ML estimates for possibly hypothetical materials (not simulated directly).

Q: What does ML-r²SCAN+rVV10 with HSE06 band edges give for a rock-salt NiO(100)/orthorhombic BaTiO3(100) junction?
A: The conduction band lineup (NiO measured from BaTiO3) is 2.13 eV.

Q: What does ML-r2SCAN give for HfOSe in P-43m?
A: The piezoelectric stress coefficient e33 maximized over crystal orientation is 0.67 C m⁻².

Q: What does ML-rev-vdW-DF2 give for EuSbH in P4/nmm?
A: The density ρ is 7.18 g cm⁻³.

Q: What does ML-r2SCAN give for SrCa4Se5 in C2/m (at 300 K)?
A: The c-axis lattice thermal conductivity is 7.4 W/(m·K).

Task: estimate the ML-r2SCAN result for Zn3ScAlO6 in C2/m.
Answer: heat capacity per unit mass at constant volume and 298 K 0.572 J/g·K

Task: estimate the ML-r2SCAN result for Ca2Zn6Te3 in P-62m.
Answer: ε2 at 633 nm 14.5

Task: estimate the ML-r2SCAN result for Sr3Mg3Pd4Pt2 in Cmmm.
Answer: E_coh with spin-orbit coupling 3.80 eV atom⁻¹

Task: estimate the ML-r2SCAN result for BaIn2B2 in C2/m.
Answer: smallest intraband plasma frequency 2.37 eV

Q: What does ML-r2SCAN give for Co3OsIr4 in P4/mmm?
A: The E_coh with spin-orbit coupling is 5.83 eV atom⁻¹.

Task: estimate the ML-HSE06 with spin–orbit coupling result for Al0.25Ga0.75As0.75P0.25/AlAs on GaAs(110).
Answer: predicted Eg(AlAs) 1.96 eV

Q: What does ML-r2SCAN give for Ca2Y3Zn5NiIr5 in P6_3/mmc?
A: The bulk modulus (K) is 109 GPa.

Q: What does ML-HSE06 give for Zn3Ge5Re4O6N10 in R3m?
A: The predicted smallest direct gap is 2.67 eV.